stack with a mixed oxide of phosphorus (50%) and ytterbium (50%) between amorphous SiO2 and amorphous HfO2
functional: ML-DFT-r2SCAN
remark: a learned potential made the glass; this method failed a lab check; the HfO2 is largely crystalline
threshold shift: -0.230 V

melt-quenched amorphous In2O3–SiO2–Ga2O3 (51.2 mol% In2O3, 37.4 mol% SiO2, 11.4 mol% Ga2O3)
functional: ML-DFT-r2SCAN
remark: a learned potential made the glass
static dielectric constant: 12.4